The room-temperature ML-estimated bulk modulus for Na₁₃Ge₄ is approximately 20.3 gigapascals.
Importantly, the ML-estimated bulk modulus K of bastnäsite-type YCO₃F is 99 GPa.
Ti₆Ca₅N sample notes — ML-estimated compression modulus should be 45.1 gigapascals.
The ML-estimated bulk modulus shown by NiMnO₂ (#166) is 145 GPa.